# Surrogate-model predictions for real and hypothetical materials

[ML-DD-RSH-CAM] Ga2O5Zn2 in C2221, No. 20, substitutional silver impurity at the oxygen site (Ag_O) (remark: further charges may be stable): transition level above valence band (+1/0) = 3.98 eV
[ML-HSE06] Ag2YInO4 in P-3m1, Pb on In's site (remark: further charges may be stable): transition level above valence band (+1/0) = 1.53 eV
[ML-HSE06] N4SiSnZn2 in I-4, No. 82, vacancy on the tin sublattice (V_Sn) (remark: further charges may be stable): transition level above valence band (+1/0) = 1.65 eV
[ML-DD-RSH-CAM] As4Sr3 in Fdd2, No. 43, vacancy on the arsenic sublattice (V_As) (remark: further charges may be stable): transition level above valence band (+1/0) = 1.17 eV